Estimates for ideal, clean interfaces

With ML-estimated r2SCAN+rVV10, we obtain for LuNbO4(110) (C2/c) with a TiSi2(111) (Fddd) overlayer (remark: this method failed a lab check: work of separation) a work of separation of 0.9 J/m². Calculations on CsAuCl3(001) (I4/mmm) with a Bi2Ir2O7(100) (Fd-3m) overlayer with ML-estimated r2SCAN+rVV10 (remark: this method failed a lab check: work of separation) yield a work of separation of 0.44 J/m². With ML-estimated r2SCAN+rVV10, we obtain for SnO(001) (P4/nmm) with a LaZn(110) (Pm-3m) overlayer (remark: this method failed a lab check: work of separation) a work of separation of 0.78 J/m². Calculations on P63/mmc MnSb(10-11) on Pm-3m HfRu(100) with ML-estimated r2SCAN+rVV10 yield a work of separation of 3.39 J/m². With ML-estimated r2SCAN+rVV10, we obtain for ZrIr3(110) (Pm-3m) with a V3B4(001) (Immm) overlayer a work of separation of 5.32 J/m². Calculations on Pm-3m ScRh3(111) on Fm-3m LiBr(110) with ML-estimated r2SCAN+rVV10 (remark: this method failed a lab check: work of separation) yield a work of separation of 0.79 J/m². Calculations on PaAs2(001) (P4/nmm) with a TbTe(100) (Fm-3m) overlayer with ML-estimated r2SCAN+rVV10 yield a work of separation of 0.95 J/m². Calculations on BaAl2Te4(100) (P4/nbm) with a Mg(0001) (P63/mmc) overlayer with ML-estimated r2SCAN+rVV10 (remark: this method failed a lab check: work of separation) yield a work of separation of 0.26 J/m².